Approximate values from a learned model for real and hypothetical materials (not simulated directly):

cubic AlAs(110)/orthorhombic GeS(001) heterojunction / ML-r2SCAN+rVV10 with HSE06 band edges / valence-band offset (AlAs minus GeS) -0.18 eV
hexagonal MoTe₂(0001)/orthorhombic SiS₂(100) heterojunction / ML-r2SCAN+rVV10 with HSE06 band edges / valence-band offset (MoTe₂ minus SiS₂) 1.85 eV
C₈H₁₂SbLi₂F₅N₄ in P-1, No. 2 / ML-HSE06 / estimated band gap 4.91 eV
Pd8AuP2 in C2/m / ML-r²SCAN / compression modulus 167 GPa
ZnFe2(PO4)2(OH)2 in P21/c / ML-r2SCAN+U / compression modulus 101 GPa
Sc (scandium) in I4/mmm, No. 139, dilute P impurity / ML-r²SCAN / impurity solution energy relative to its pure element -2.59 eV
Sn₈O₄₀S₇Te in C2, No. 5 / ML-r2SCANh / formation enthalpy -1.51 eV atom⁻¹
PbSrO₂ in P2₁/c, No. 14 / ML-r2SCAN+rVV10 / me* 0.61 mₑ
AcH₂ (actinium dihydride) in Fm-3m, No. 225 / ML-r²SCAN / formation enthalpy -0.63 eV atom⁻¹
GeS2 in Pbam, N on S's site / ML-DD-RSH-CAM (remark: further charges may be stable) / (0/1-) defect level above the top of the valence band 1.82 eV
amorphous Si53Al33Mg14 oxide / ML-r²SCAN (remark: a learned potential made the glass) / form. energy -2.98 eV atom⁻¹
InAuS₂ in R3, No. 146 / ML-HSE06 / estimated band gap 2.38 eV
Ge₀.₉Mg₀.₀₇La₀.₀₃O₁.₀₃₉N₀.₅₈₄ glass / an ML model of a learned potential / density (d) 3.98 g cm⁻³
Ni₇Zn₃Mg₆Dy₃P₄ in P-6, No. 174 / ML-r²SCAN / intrinsic resistivity at 300 K 41.1 μΩ·cm
Ti₂Mg₂BaO₇ in Imm2, No. 44 / ML-r²SCAN / modulus of elasticity in shear 69 GPa
GaAlSb2 in I-42d / ML-r2SCAN+rVV10 / direction-averaged phonon thermal conductivity of the isotopically pure crystal at 300 K from the Boltzmann transport equation with r2SCAN 42 W m⁻¹ K⁻¹
In₄₂Te₄₅Se₁₃ glass / ML-r2SCAN with HSE06's shift (remark: a learned potential made the glass; this method failed a lab check) / estimated Tauc-plot optical bandgap 0.93 eV
Ni₆Pd₄Nb₅(001) surface in P4₂/n, No. 86 / ML-r²SCAN / electron work function 4.60 eV
Fr₂Li₂V₃SiAuO₁₃ in P-1, No. 2 / ML-r²SCAN / effective mass of holes 12.1 mₑ
interface of Pb₀.₅Sr₀.₅HfO₃ with LaScO₃, strained to SrZr₀.₂₅Sn₀.₇₅O₃ (001) / an ML model of a dielectric-dependent hybrid+SOC (remark: this method failed a lab check) / valence-band offset (Sr₀.₅Pb₀.₅HfO₃ minus LaScO₃) 0.78 eV
BiZr₂Pr₂As₃O₁₅ in Cc, No. 9 / ML-r²SCAN (remark: 4f levels left out) / estimated band gap 3.91 eV
C₁₀H₁₈O₁₀Sr in P-1, No. 2 / ML-r2SCAN+rVV10 / me* 7.5 mₑ
CaAgSi in Imm2 / ML-r²SCAN / estimated band gap 0.00 eV
NaTa(BO3)2 in R-3 / ML-HSE06 / estimated band gap 5.60 eV
Pd(111)/Nb₂C(01−12) interface / ML-r2SCAN+rVV10 (remark: this method failed a lab check) / work of interfacial separation per unit area 4.24 J m⁻²
Cu₃Zn(021) surface in Cmmm, No. 65 / an ML model of the study of adsorption in HSE06 (starting from r2SCAN's structures) / HSE06 adsorption energy of O 0.86 eV
Ru₂Hg₇Sr₂Br₂O₁₄ in P6₃/m, No. 176 / ML-r²SCAN / electronic part of the relative permittivity at the r²SCAN level 5.52
NiCdAs₂O₇ in C2, No. 5 / ML-r2SCAN+U / modulus of elasticity in shear 44.1 GPa
TiMgTeO₆ in P-31c, No. 163, Zr at the Ti position (Zr_Ti) / ML-HSE06 (remark: further charges may be stable) / (1+/0) defect level above the top of the valence band 0.49 eV
cubic SiC₂N₄(110) on top of cubic LaSn₃(110) / ML-r2SCAN+rVV10 (remark: this method failed a lab check) / interface separation energy 0.76 J m⁻²
Y4N2O3 in C2/m / ML-r²SCAN / me* 0.76 mₑ
Hg impurity in Cu at T = 500 K / ML-r²SCAN / GB segregation free energy -0.54 eV